{"formula": "Ba3LaMnCrO8", "sg": "Amm2", "xc": "ML-r2SCAN+U and HSE06", "static dielectric constant ε_0": 20.1}
{"formula": "MgAl₆Cu₂Ge₄Se₂S₅", "sg": "P-1", "xc": "ML-r2SCAN meta-GGA", "static dielectric constant ε_0": 10.4}